Estimated by a model fitted to DFT

| Formula | Symmetry | Case | Method | Remark | Result |
|---|---|---|---|---|---|
| ferroelectric orthorhombic hafnium oxide | - | defect pair of a Mg atom occupying a Hf lattice site and a S atom occupying an O lattice site | ML-estimated HSE06 | - | association energy for (Mg_{Hf}–S_{O})^{+2} formed from Mg_{Hf}^{-2} + S_{O}^{+4} (isolated defects minus complex) 3.27 eV |
| sapphire (alumina) | - | defect pair of a Lu atom occupying an Al lattice site and a Zr atom occupying an Al lattice site | surrogate HSE06 | - | association energy for Fermi level at the valence band maximum (isolated defects minus complex) -0.12 eV |
| monoclinic gallium oxide | - | defect pair of a Be atom occupying a Ga lattice site and a Re atom occupying a Ga lattice site | estimated HSE06 | - | association energy for (Be_{Ga}–Re_{Ga})^{0} formed from Be_{Ga}^{-1} + Re_{Ga}^{+1} (isolated defects minus complex) 0.51 eV |
| zincblende gallium arsenide | F-43m, #216 | defect pair of a Te atom occupying an As lattice site and a Zr atom occupying a Ga lattice site | surrogate HSE06 | shallow levels aren't counted | Ec − ε(0/+2) 0.15 eV |
| rutile SnO2 | P42/mnm | As on O's site next to Si on Sn's site | ML-predicted HSE06 | - | association energy for (As_{O}–Si_{Sn})^{+5} formed from As_{O}^{+5} + Si_{Sn}^{0} (isolated defects minus complex) 1.94 eV |
| diamond cubic silicon | Fd-3m, #227 | defect pair of substitutional Ag and substitutional N | surrogate HSE06 | shallow levels aren't counted | ε(0/+1) − Ev 0.19 eV |
| low quartz (silica) | - | defect pair of an Y atom occupying a Si lattice site and an O monovacancy | surrogate HSE06 | - | association energy for (Y_{Si}–V_{O})^{-1} formed from Y_{Si}^{-1} + V_{O}^{0} (isolated defects minus complex) 0.88 eV |
| IGZO | P2/m, #10 | defect pair of a Mg atom occupying a Zn lattice site and a P atom occupying an In lattice site, ordered arrangement of the alloy atoms | estimated HSE06 | shallow levels aren't counted | ε(0/+2) − Ev 2.77 eV |
| α-quartz germanium dioxide | - | V_{O}-mediated I_{O} diffusion, triply positive | ML-predicted r2SCAN | - | migration barrier 2.91 eV |
| zincite (zinc oxide) | - | defect pair of a H interstitial and a N interstitial | estimated HSE06 | shallow levels aren't counted | ε(+1/+2) − Ev 0.34 eV |
| zincblende cadmium telluride | - | V_{Cd}-mediated Sr_{Cd} diffusion, doubly negative | ML-r2SCAN | - | migration barrier 1.53 eV |
| diamond-cubic Ge | Fd-3m | Bi on Ge's site next to Zn on Ge's site | ML-predicted HSE06 | - | association energy for neutral defects (isolated defects minus complex) 1.55 eV |
| C | Fd-3m | Nb on C's site next to O on C's site | estimated HSE06 | shallow levels aren't counted | ε(0/+1) − Ev 2.5 eV |
| 3C-silicon carbide | - | defect pair of a Be atom occupying a Si lattice site and a Sn atom occupying a Si lattice site | estimated HSE06 | shallow levels aren't counted | ε(-2/-1) − Ev 1.31 eV |
| fcc platinum | - | V_{Pt}-mediated Ta_{Pt} diffusion | estimated r2SCAN | - | migration barrier 1.49 eV |
| monoclinic zirconia | - | defect pair of a Sn atom occupying a Zr lattice site and a N interstitial | ML-predicted HSE06 | - | association energy for neutral defects (isolated defects minus complex) 0.21 eV |
| α-gallium nitride | - | defect pair of a Ta atom occupying a Ga lattice site and a Be interstitial | ML-HSE06 | - | association energy for Fermi level in the middle of the gap (isolated defects minus complex) -1.7 eV |
| 2H-molybdenum disulfide | - | defect pair of a Cu interstitial and a N interstitial | surrogate HSE06 | - | association energy for neutral defects (isolated defects minus complex) 1.43 eV |
| rutile (titanium dioxide) | - | defect pair of a Si atom occupying a Ti lattice site and a Ti monovacancy | surrogate HSE06 | shallow levels aren't counted | ε(-4/0) − Ev 1.06 eV |
| Sc2O3 | Ia-3 | As migration by the interstitial mechanism, bixbyite, charge +3 | ML-estimated r2SCAN | - | migration barrier 1.88 eV |
| wurtzite aluminum nitride | - | Sb hopping between interstitial positions, singly positive | ML-predicted HSE06 | - | migration barrier 1.52 eV |
| bixbyite indium oxide | - | Sn hopping between interstitial positions, doubly positive | estimated HSE06 | - | migration barrier 1.33 eV |
| ZnTe | F-43m | C on Te's site next to Fe on Zn's site | ML-HSE06 | - | association energy for (C_{Te}–Fe_{Zn})^{0} formed from C_{Te}^{0} + Fe_{Zn}^{0} (isolated defects minus complex) 0.59 eV |
| zincblende boron nitride | - | Cr hopping between interstitial positions, net charge 0 | ML-r2SCAN | - | migration barrier 2.36 eV |